Estimates for ideal, clean interfaces

surrogate r2SCAN+rVV10 predicts that Im-3m W(111) on I4/mcm Ta2Ni(211) has a work of separation per unit area of 5.55 J m-2.